Estimated by a model fitted to DFT

{"compound": "cubic GaAs", "system": "Cl substituting for As paired with Si at an As site", "method": "ML-HSE06", "reaction energy gain for Cl_As(0) + Si_As(-1) → Cl_As–Si_As(-1) [eV]": 0.17}
{"compound": "HfZrO4", "space_group": "Pc", "system": "extra Co atom between lattice sites next to the Al-on-Hf substitution, an ordered alloy", "method": "surrogate HSE06", "energy lowering upon pairing, Al_Hf(-1) + Co_i(+3) → Al_Hf–Co_i(+2) [eV]": 1.58}